Machine-learning estimates, not calculations

We ran ML-predicted HSE06 on a nearest-neighbor pair of a Ni interstitial and a P atom occupying a Si site in zinc-blende SiGe (an ordered alloy) and found that its complex binding energy for total charge +1 is 0.02 eV.
We ran estimated HSE06 on the F_N substitutional defect in the first coordination shell of a single Nb atom replacing Ga in wurtzite GaN in P63mc and found that its association energy for F_N(+2) + Nb_Ga(+1) → F_N–Nb_Ga(+3) is -0.89 eV.
We ran estimated HSE06 on As on N's site next to a vacancy of Al in wurtzite AlN (remark: shallow levels aren't counted) and found that its transition level below conduction band (+2/+1) is 4.14 eV.
When a nearest-neighbor pair of an extra, interstitial oxygen atom and a lutetium atom occupying a hafnium site in ferroelectric orthorhombic HfO2 is calculated with ML-predicted HSE06 (remark: shallow levels aren't counted), the transition level above valence band (+1/-1) is 1.16 eV.
When Ti on La's site next to Y on La's site in rhombohedral perovskite LaAlO3 is calculated with ML-predicted HSE06 (remark: shallow levels aren't counted), the ε(+1/0) referenced to the valence band edge is 3.23 eV.
When an interstitial Na atom directly beside substitutional Sn on the Si site in β-Si3N4 in P63/m is calculated with ML-HSE06, the fixed-charge binding energy (q = -3) is 0.3 eV.
When W atom at an interstitial site in charge state +3 in In2O3 in Ia-3 (bixbyite) is calculated with ML-predicted r2SCAN, the hopping barrier for long-range diffusion is 1.67 eV.
We ran estimated HSE06 on B on In's site next to Be on In's site in ZB InP (remark: shallow levels aren't counted) and found that its thermodynamic +1/-1 level above the valence band is 0.07 eV.
We ran estimated HSE06 on In on B's site next to interstitial vanadium (V, which isn't a vacancy) in BN in F-43m and found that its E$_b$ (positive if bound) for neutral pair from neutral constituents is 0.92 eV.
We ran estimated HSE06 on C substituting for O and an extra Li atom between lattice sites side by side in sapphire (Al2O3) (remark: shallow levels aren't counted) and found that its (+1/0) level measured from the valence band maximum is 3.1 eV.
When O on Si's site next to interstitial C in silicon is calculated with ML-estimated HSE06 (remark: shallow levels aren't counted), the location of ε(+1/0) above the valence band edge is 0.26 eV.
When Te on the O sublattice and an extra N atom between lattice sites on neighbouring sites in quartz-type GeO2 is calculated with surrogate HSE06, the fixed-charge binding energy for Te_O(0) + N_i(+1) → Te_O–N_i(+1) is 1.43 eV.